Machine-learning estimates, not calculations

| Compound | Space group | System | Functional | Remark | Result |
|---|---|---|---|---|---|
| zinc-blende GaSb | F-43m | F on Sb's site next to Sc on Ga's site | surrogate hybrid DFT (HSE06) | shallow levels aren't counted | trap depth Ec − Et (1+/2+) 0.56 eV |
| zinc blende gallium monoarsenide | F-43m, #216 | Ni-for-Ga substitution complexed with an Y-for-Ga substitution (Ni_Ga–Y_Ga) | surrogate hybrid DFT (HSE06) | shallow levels aren't counted | trap depth Ec − Et (1-/0) 1.15 eV |
| ordered Hf0.5Zr0.5O2 | Pc, #7 | I-for-O substitution complexed with a Zr-on-O antisite defect (I_O–Zr_O), ordered mixed crystal | ML-predicted hybrid DFT (HSE06) | shallow levels aren't counted | trap depth Ec − Et (3+/5+) 2.66 eV |
| InGaZnO4 | P2/m | La on Ga's site next to Sr on Zn's site, an ordered alloy | estimated hybrid DFT (HSE06) | shallow levels aren't counted | trap depth Ec − Et (0/1+) 2.62 eV |
| cubic indium monophosphide | F-43m, #216 | Mn-for-In substitution complexed with a N-for-P substitution (Mn_In–N_P) | surrogate hybrid DFT (HSE06) | shallow levels aren't counted | trap depth Ec − Et (0/1+) 1.21 eV |
| diamond cubic Si | Fd-3m | Au on Si's site next to Zn on Si's site | ML-predicted hybrid DFT (HSE06) | shallow levels aren't counted | trap depth Ec − Et (2-/1-) 0.03 eV |
| B4 zinc monoxide | - | Ge-for-Zn substitution complexed with an interstitial Cr atom (Ge_Zn–Cr_i) | surrogate hybrid DFT (HSE06) | shallow levels aren't counted | trap depth Ec − Et (3+/4+) 1.82 eV |
| α-Al2O3 | R-3c | N on O's site next to interstitial Mn | ML-estimated hybrid DFT (HSE06) | shallow levels aren't counted | trap depth Ec − Et (1+/2+) 5.5 eV |
| m-hafnium dioxide | - | Ni-for-Hf substitution complexed with an interstitial F atom (Ni_Hf–F_i) | surrogate hybrid DFT (HSE06) | shallow levels aren't counted | trap depth Ec − Et (3-/1-) 3.57 eV |
| calcium difluoride | Fm-3m, #225 | As-for-Ca substitution complexed with a Hf-for-Ca substitution (As_Ca–Hf_Ca) | ML-hybrid DFT (HSE06) | shallow levels aren't counted | trap depth Ec − Et (1+/3+) 4.59 eV |
| hexagonal lanthanum(III) oxide | - | Zn-for-La substitution complexed with interstitial O (Zn_La–O_i) | ML-hybrid DFT (HSE06) | shallow levels aren't counted | trap depth Ec − Et (5-/3-) 0.19 eV |
| quartz-type germanium oxide | - | Al-for-Ge substitution complexed with a Mg-for-Ge substitution (Al_Ge–Mg_Ge) | ML-predicted hybrid DFT (HSE06) | shallow levels aren't counted | trap depth Ec − Et (1-/0) 3.45 eV |
| wurtzite gallium mononitride | P63mc, #186 | Si-for-N substitution complexed with a vacancy on the N sublattice (Si_N–V_N) | estimated hybrid DFT (HSE06) | shallow levels aren't counted | trap depth Ec − Et (1+/2+) 2.28 eV |
| wurtzite aluminium nitride | P63mc, #186 | vacancy on the N sublattice complexed with an interstitial C atom (V_N–C_i) | ML-predicted hybrid DFT (HSE06) | shallow levels aren't counted | trap depth Ec − Et (2-/1-) 0.36 eV |
| monoclinic gallia | - | Si-for-Ga substitution complexed with an interstitial Mn atom (Si_Ga–Mn_i) | ML-predicted hybrid DFT (HSE06) | shallow levels aren't counted | trap depth Ec − Et (3+/4+) 3.04 eV |
| sinoite (disilicon dinitride oxide) | - | C-for-N substitution complexed with a W-for-Si substitution (C_N–W_Si) | ML-predicted hybrid DFT (HSE06) | shallow levels aren't counted | trap depth Ec − Et (1+/2+) 6.27 eV |